Machine-learning estimates, not calculations

ML-predicted r2SCAN+rVV10 predicts that P63/mmc RhTe(10-10) on P63/mmc MoS2(0001) (remark: this method failed a lab check: work of separation) has an ideal work of separation of 0.3 J/m². ML-predicted r2SCAN+rVV10 gives Rh(111) (Fm-3m) on SnS2(0001) (P-3m1) (remark: this method failed a lab check: work of separation) an ideal work of separation of 1.97 J/m².